Estimates from a network trained on simulations for materials that may not exist.

Calculations on tetragonal AuCu₄Pd₄ in I4/mmm, No. 139 with ML-r2SCAN meta-GGA yield an elastic stiffness C33 of 200 GPa. With ML-r2SCAN meta-GGA, we obtain for YPtAl4 in Cmcm an optical reflectivity R at 650 nm of 58 %. With ML-r²SCAN with HSE06's shift, we obtain for amorphous Ga85Zn8Sn7 oxide (remark: a learned potential made the glass; this method failed a lab check) a refractive index at 633 nm of 1.92. With ML-r²SCAN+rVV10, we obtain for triclinic NaS₃Tl in P1̄, No. 2 a predicted smallest direct band-gap energy E_g,dir of 1.5 eV.